Surrogate-model predictions.

Compound; Symmetry; Method; Oxygen adsorption energy calculated with the RPBE functional [eV]
(11-22) Fe3Ge2 surface; P-6m2; ML-RPBE; -0.21